Surrogate-model predictions

Within ML-estimated HSE06, Ti on Hf's site next to interstitial H in monoclinic HfO2 (remark: shallow levels aren't counted) is found to have a ε(+1/0) measured down from the conduction band edge of 2.33 eV.
Within ML-predicted HSE06, Cl on the O sublattice next to a single Sn atom replacing Al in alpha-Al2O3 (remark: shallow levels aren't counted) is found to have a ε(0/-2) measured down from the conduction band edge of 0.36 eV.